# Surrogate-model predictions for known or invented materials (not calculations)

## LiAcCaN2 in P2/m
ML-DD-r2SCANH with spin-orbit coupling results
predicted band gap: 1.72 eV

## gallium indium zinc oxide glass (In/(Ga+In+Zn) = 0.25, Zn/(Ga+In+Zn) = 0.15)
ML-r2SCAN+rVV10 results
remark: a learned potential made the glass
formation energy: -1.89 eV/atom

## Ba4 Nd2 O12 Ta1 V1 in C2/m
ML-r2SCAN+U results
mean linear thermal expansion at 300 K: 9.5 ppm/K

## Br8 Cd4 Fe1 I6 Mn2 in Cmm2
ML-r2SCAN+U+rVV10 results
formation energy: -0.87 eV per atom

## C$_{0.89}$N$_{0.07}$B$_{0.04}$ glass (3.268 g/cc)
ML-r2SCAN+rVV10 results
remark: a learned potential made the glass
formation energy: 0.52 eV/atom

## (001)-oriented Cd1 O4 Sc2 surface in Pnma, from the bulk band edges
ML-HSE results
ionization energy: 7.14 eV

## Ti3Mn2Fe5Sb5 in Imm2
ML-r²SCAN results
shear modulus: 56 GPa

## Pmc21 InGaN2(100) [wurtzite (11-20)] on I4/mmm WSi2(110)
ML-r2SCAN+rVV10 results
remark: this method failed a lab check
work of separation: 2.58 J/m²

## BaScAlS4 in Imma
ML-r²SCAN results
bulk modulus: 64 GPa

## P63/mcm Sc5Ge3(0001) on Fm-3m Rb2SnCl6(111), fit 2
ML-r2SCAN+rVV10 results
remark: this method failed a lab check
work of separation: 2.48 J/m²

## As1 P1 Si1 Zn1 in Cc, $\mathrm{H_{i}}$, at the chemical potential limit most favorable to the defect
ML-r2SCAN with HSE06 band edges results
remark: further charges may be stable
formation energy with Fermi level in mid gap: 1.80 eV

## As1 Mn2 Te1 in Pna2$_1$, neutral $\mathrm{V_{Te}}$, Te-rich conditions
ML-r²SCAN results
formation energy: 2.38 eV

## Cs3CuO in P63/mmc, (10-10) surface
ML-r²SCAN results
ionization energy: 2.28 eV

## Ba2GdMgScHgTe7 in P21/m, (001) surface
ML-r2SCAN+rVV10 results
surface energy: 0.52 J/m²

## B2 Ge2 O9 S2 in Cmcm
ML-r2SCAN+rVV10 results
predicted band gap: 4.01 eV

## β-Al$_{1.25}$In$_{0.5}$Ga$_{0.25}$O$_3$/β-Al$_{0.25}$In$_{0.25}$Ga$_{1.5}$O$_3$ heterojunction grown on β-Al$_{1.5}$In$_{0.5}$O$_3$(001)
an ML model of a dielectric-dependent hybrid with spin–orbit coupling results
remark: this method failed a lab check
electron barrier from the first layer into the second: -0.41 eV

## Ba1 Ge1 O9 Si3 in P-6c2, $\mathrm{Se_{O}}$
ML-HSE results
remark: further charges may be stable
transition level above valence band (0/-1): 5.42 eV

## HfAs2S7 in Fddd
ML-r2SCAN+rVV10 results
electron effective mass: 1.08 electron masses

## Th5Si4As in Immm
ML-r²SCAN results
predicted band gap: 0.00 eV

## (010)-oriented As2 Rb4 S5 surface in Cc, from the bulk band edges
ML-r²SCAN results
ionization energy: 4.07 eV

## Au(100)/cubic CdSe(110) interface
ML-r2SCAN+rVV10 with HSE06 band edges results
remark: this method failed a lab check
electron barrier: 0.17 eV

## (010)-oriented ordered Cd$_{0.5}$Hg$_{0.5}$O surface in Pna2$_1$
ML-r²SCAN results
surface energy: 0.52 J/m²

## Ca9 Pb2 Se12 Sn1 in P1
ML-HSE06, on the structure from r2SCAN+rVV10 results
electronic permittivity in HSE06: 6.90

## C4 Cs2 O24 Se4 Sr3 in R-3
ML-r2SCAN+rVV10 results
bulk modulus: 35.9 GPa

## F-43m GaP(110) on Immm CsS(101)
ML-r2SCAN+rVV10 results
remark: this method failed a lab check
work of separation: 0.42 J/m²

## Mn2 O9 Ra3 W1 in P-3m1
ML-r2SCAN+U results
bulk modulus: 130 GPa

## amorphous Si85Al8Mg7 oxide
an ML model of a learned potential results
density: 2.24 g/cm³

## Cu3 Li1 Mn1 O6 Te1 in C2
ML-r2SCAN+U results
predicted band gap: 0.97 eV

## Al$_4$CO$_4$(010) with a TaIr$_3$(100) overlayer
ML-r2SCAN+rVV10 results
remark: this method failed a lab check
work of separation: 2.14 J/m²

## amorphous N24H29Si25Zr22 at 2.621 g/cm³
ML-r2SCAN+rVV10 results
remark: a learned potential made the glass
formation energy: -0.67 eV/atom

## non-crystalline Co$_{0.56}$Fe$_{0.35}$B$_{0.09}$
ML-r²SCAN results
remark: a learned potential made the glass
density: 8.18 g/cm³

## Al2 Be1 Ge1 Mn1 O7 in P-1, temperature: 300 K
ML-r²SCAN results
isotopically pure lattice thermal conductivity: 14.2 W/(m K)